Estimates from a network trained on simulations for possibly hypothetical materials (not simulated directly).

- MnIr4 [I4/m], (310) surface: ML-r²SCAN surface formation energy 2.51 J/m²
- C7H14BrN10AmO6 [P-1, #2]: ML-r2SCAN+rVV10 ΔHf -0.51 eV/atom